Surrogate-model predictions

[ML-estimated HSE06] Si, complex formed by a substitutional bismuth dopant and interstitial cobalt (remark: shallow levels aren't counted): charge-state transition level (+/0) referenced to the VBM = 0.83 eV
[ML-HSE06] 4H-SiC, complex formed by chlorine replacing carbon and selenium replacing carbon (remark: shallow levels aren't counted): charge-state transition level (2+/+) referenced to the VBM = 1.94 eV
[ML-HSE06] HfZrO4 (Pc), In on Hf's site next to Y on Hf's site, an ordered alloy (remark: shallow levels aren't counted): charge-state transition level (+/0) referenced to the VBM = 0.52 eV
[ML-predicted HSE06] wurtzite GaN (P63mc), P on N's site next to W on Ga's site (remark: shallow levels aren't counted): charge-state transition level (+/0) referenced to the VBM = 2.81 eV
[ML-predicted HSE06] hexagonal GeO2, complex formed by arsenic replacing germanium and tellurium replacing oxygen (remark: shallow levels aren't counted): charge-state transition level (+/-) referenced to the VBM = 4.13 eV
[ML-estimated HSE06] indium gallium zinc oxide (InGaZnO4) (P2/m), complex formed by lithium replacing gallium and silicon replacing gallium, ordered alloy structure (remark: shallow levels aren't counted): charge-state transition level (+/0) referenced to the VBM = 0.48 eV
[ML-predicted HSE06] zinc-blende SiGe, complex formed by arsenic replacing silicon and interstitial nickel, ordered alloy structure (remark: shallow levels aren't counted): charge-state transition level (+/0) referenced to the VBM = 1.02 eV
[surrogate HSE06] monoclinic Ga2O3, complex formed by carbon replacing gallium and potassium replacing gallium (remark: shallow levels aren't counted): charge-state transition level (3+/2+) referenced to the VBM = 0.13 eV
[surrogate HSE06] monoclinic HfO2 (P21/c), interstitial Cr next to interstitial O (remark: shallow levels aren't counted): charge-state transition level (4+/3+) referenced to the VBM = 1.13 eV
[ML-estimated HSE06] theta-Al2O3 (C2/m), complex formed by sodium replacing aluminum and zirconium replacing aluminum (remark: shallow levels aren't counted): charge-state transition level (0/-) referenced to the VBM = 1.13 eV
[ML-HSE06] beta-Si3N4 (P63/m), complex formed by lithium replacing silicon and interstitial sodium (remark: shallow levels aren't counted): charge-state transition level (0/-) referenced to the VBM = 1.26 eV
[estimated HSE06] wurtzite AlN (P63mc), Cd on Al's site next to interstitial Be (remark: shallow levels aren't counted): charge-state transition level (+/-) referenced to the VBM = 4.46 eV
[ML-estimated HSE06] C (Fd-3m), Ag on C's site next to S on C's site (remark: shallow levels aren't counted): charge-state transition level (-/2-) referenced to the VBM = 4.6 eV
[ML-HSE06] m-ZrO2, complex formed by barium replacing zirconium and carbon replacing oxygen (remark: shallow levels aren't counted): charge-state transition level (4+/2+) referenced to the VBM = 2.75 eV
[ML-estimated HSE06] alpha-quartz SiO2 (P3221), As on O's site next to Ca on Si's site (remark: shallow levels aren't counted): charge-state transition level (3+/2+) referenced to the VBM = 1.49 eV
[estimated HSE06] Cu2O (Pn-3m), P on O's site next to interstitial Mn (remark: shallow levels aren't counted): charge-state transition level (+/0) referenced to the VBM = 1.5 eV
[ML-predicted HSE06] bixbyite In2O3 (Ia-3), Na on In's site next to Sr on In's site (remark: shallow levels aren't counted): charge-state transition level (-/2-) referenced to the VBM = 1.52 eV
[ML-predicted HSE06] cubic Sc2O3 (Ia-3), N on O's site next to interstitial Cu (remark: shallow levels aren't counted): charge-state transition level (2+/+) referenced to the VBM = 1.5 eV
[ML-estimated HSE06] wurtzite ZnO (P63mc), Sn on Zn's site next to interstitial vanadium (V, which isn't a vacancy) (remark: shallow levels aren't counted): charge-state transition level (2+/+) referenced to the VBM = 1.86 eV
[ML-HSE06] rutile SnO2, complex formed by carbon replacing tin and phosphorus replacing tin (remark: shallow levels aren't counted): charge-state transition level (2+/+) referenced to the VBM = 0.58 eV
[ML-predicted HSE06] indium phosphide (InP), complex formed by silver replacing indium and carbon replacing phosphorus (remark: shallow levels aren't counted): charge-state transition level (+/0) referenced to the VBM = 0.07 eV
[surrogate HSE06] c-BN, complex formed by cadmium replacing boron and manganese replacing boron (remark: shallow levels aren't counted): charge-state transition level (-/2-) referenced to the VBM = 4.07 eV
[ML-estimated HSE06] anatase TiO2 (I41/amd), complex formed by tin replacing titanium and interstitial iron (remark: shallow levels aren't counted): charge-state transition level (2+/+) referenced to the VBM = 2.33 eV
[estimated HSE06] rhombohedral perovskite LaAlO3, complex formed by interstitial chlorine and interstitial hydrogen (remark: shallow levels aren't counted): charge-state transition level (2+/+) referenced to the VBM = 1.96 eV
[surrogate HSE06] magnesium oxide (MgO), complex formed by chlorine replacing oxygen and interstitial hydrogen (remark: shallow levels aren't counted): charge-state transition level (2+/0) referenced to the VBM = 4.4 eV
[surrogate HSE06] HfSiO4 (I41/amd), C on Si's site next to interstitial Co (remark: shallow levels aren't counted): charge-state transition level (+/-) referenced to the VBM = 5.09 eV
[estimated HSE06] wurtzite BeO, complex formed by fluorine replacing oxygen and magnesium replacing beryllium (remark: shallow levels aren't counted): charge-state transition level (-/3-) referenced to the VBM = 8.84 eV